Estimates, from a fitted model

Room-temperature ML-estimated energy gap of BaBi2S6: 1.71 eV